{"formula": "Co on GaAs(110)", "xc": "ML-DFT (r2SCAN)", "interfacial energy σ [J m⁻²]": 1.92}
{"formula": "VPd3 on Si(001), with segregated Se", "xc": "ML-DFT (r2SCAN)", "interfacial energy σ [J m⁻²]": -0.57}
{"formula": "Ti2Pd on Ge(001)", "xc": "ML-DFT (r2SCAN)", "interfacial energy σ [J m⁻²]": 0.17}
{"formula": "MoIr₃ on ZnTe(001)", "xc": "ML-DFT (r2SCAN)", "interfacial energy σ [J m⁻²]": 1.63}
{"formula": "Ni₂In on 3C-SiC(110)", "xc": "ML-DFT (r2SCAN)", "interfacial energy σ [J m⁻²]": 1.36}
{"formula": "Lu₅Si₃ on InAlP₂(001)", "xc": "ML-DFT (r2SCAN)", "interfacial energy σ [J m⁻²]": -0.63}
{"formula": "ZrB₁₂ on ZnO(0001̄)", "xc": "ML-DFT (r2SCAN)", "interfacial energy σ [J m⁻²]": -1.11}
{"formula": "Hf₃Rh₅ on InGaP₂(001)", "xc": "ML-DFT (r2SCAN)", "interfacial energy σ [J m⁻²]": 0.51}
{"formula": "LaZn₄ on Si(111), with interfacial Mg", "xc": "ML-DFT (r2SCAN)", "interfacial energy σ [J m⁻²]": 0.38}
{"formula": "TaPd3 on CdS(0001)", "xc": "ML-DFT (r2SCAN)", "interfacial energy σ [J m⁻²]": 0.80}
{"formula": "Hf2Ga on AlN(10-10)", "xc": "ML-DFT (r2SCAN)", "interfacial energy σ [J m⁻²]": 1.51}
{"formula": "Ni₃B on GaN(0001)", "xc": "ML-DFT (r2SCAN)", "interfacial energy σ [J m⁻²]": 1.94}